A fitted model's guesses for known or invented materials (not first-principles results).

Formula, Theory, Remark, Mass density ρm [g cm⁻³]
amorphous Se₆₁Ge₂₂Te₁₇, ML-r²SCAN+rVV10, a learned potential made the glass, 4.45